Estimates from a network trained on simulations for real and hypothetical materials:

| crystal | space group | case | theory | result |
|---|---|---|---|---|
| orthorhombic AlCoB | Pnma, #62 | (001)-oriented surface | ML-DFT (r2SCAN) | tensile surface stress averaged over directions 1.76 N/m |
| orthorhombic KY₆Ga₅Te₁₄O₃ | Cmcm, #63 | absolute temperature 300 K | ML-DFT (r2SCAN) | heat capacity weighted anharmonic linewidth percent of frequency 2.95 |